These calculated values have been blurred a little, so none is exact

## zinc-blende boron nitride, O atom occupying a N lattice site paired with a C atom occupying a B lattice site
approximate HSE06 results
(+2/+1) thermodynamic transition level above the valence band edge: 1.97 eV

## ZrSiO4 in I41/amd, P on Si's site next to a vacancy of O
approximate HSE06 results
E<sub>bind</sub> for P<sub>Si</sub><sup>-1</sup> + V<sub>O</sub><sup>-2</sup> -> (P<sub>Si</sub>-V<sub>O</sub>)<sup>-3</sup> (energy cost of separating the pair): 1 eV

## monoclinic hafnia, Ta atom occupying a Hf lattice site paired with a C atom occupying an O lattice site
approximate HSE06 results
(+3/+2) thermodynamic transition level above the valence band edge: 2.45 eV

## β-gallium(III) oxide in C2/m, Br<sub>i</sub> diffusion, q = +1
approximate r2SCAN results
migration energy barrier along the [0 1 0] direction: 0.27 eV

## wurtzite gallium nitride, Mn atom occupying a Ga lattice site paired with a B atom occupying a Ga lattice site
approximate HSE06 results
(0/-1) thermodynamic transition level above the valence band edge: 1.36 eV

## zinc-blende gallium arsenide in F-43m, As vacancy paired with an O atom occupying an As lattice site
approximate HSE06 results
remark: the host may rearrange around O_As–v_As(0); O_As–v_As(-2) can rearrange into a lower defect; the host may rearrange around O_As–v_As(-2); O_As–v_As can rearrange into a lower defect
(0/-2) thermodynamic transition level above the valence band edge: 1.5 eV

## alpha-aluminum oxide, La atom occupying an Al lattice site paired with a C atom occupying an Al lattice site
approximate HSE06 results
(+1/0) thermodynamic transition level above the valence band edge: 4.26 eV

## β-silicon nitride in P6<sub>3</sub>/m, Zr<sub>i</sub> diffusion, q = +2, unpaired electrons: 2
approximate r2SCAN results
migration energy barrier along the [0 0 1] direction: 0.45 eV